(201) Sr2Co2Si2C surface (C2/m, monoclinic); ML-DFT-r2SCAN; surface formation energy 1.11 J/m^2
P63/mcm Sc5Si3(0001) on P2/c ScNbO4(010); ML-r²SCAN+rVV10 (remark: this method failed a lab check); interfacial work of separation 1.97 J/m^2
CaAlAsO (P6_3mc, hexagonal); ML-DFT-r2SCAN; mh 0.64 m_0
(10-11) Tl3Te4 surface (R-3m, rhombohedral); ML-r²SCAN+rVV10; surface formation energy 0.34 J/m^2
RbPrF4 (Pnma); ML-r²SCAN+rVV10; G 31.4 GPa
Ag2AuAl (I4/mmm, tetragonal); ML-DFT-r2SCAN; bulk modulus K 123 GPa
amorphous SiO2/HfO2 with a mixed-oxide dipole layer (75% Ce, 25% Pr); ML-DFT-r2SCAN (remark: a learned potential made the glass; this method failed a lab check; the HfO2 is largely crystalline); Vth shift -0.500 V
Th8Al4H11 (P-42m, tetragonal), neutral hydrogen monovacancy, H-rich; ML-DFT-r2SCAN; formation energy 1.21 eV
Zn3BeO4 (Pmn21), Cr on Zn's site; ML-DFT-HSE06 (remark: further charges may be stable); (0/+) defect level above the top of the valence band 2.58 eV
Mg2Cu on AlGaN2(000-1); ML-DFT-r2SCAN; specific interface energy γi 0.79 J/m^2
As2MoO8 (C2/m, monoclinic), temperature: 300; ML-r²SCAN+rVV10; direction-averaged phonon thermal conductivity of the isotopically pure crystal at 300 K from the Boltzmann transport equation with r2SCAN 7.2 W/m·K
bilayer ReSeS; ML-r²SCAN+rVV10 (remark: this method failed a lab check); work of adhesion 0.333 J/m^2
Mg3Ge8P14 (P2_1/c, monoclinic); ML-DFT-r2SCAN; me* 0.59 m_0
Ru7B3(11-20)/CaO(100); ML-r²SCAN+rVV10 with HSE06 band edges (remark: this method failed a lab check); barrier height ΦBn 2.25 eV
Cu(110)–single-layer ZrS3 interface; ML-r²SCAN+rVV10 with HSE06 band edges (remark: this method failed a lab check); barrier height ΦBn 0.22 eV
a-Ta13.4Sr12.2Al11.5O62.9; ML-r²SCAN+rVV10 (remark: a learned potential made the glass); formation energy per atom (E_form) -3.23 eV per atom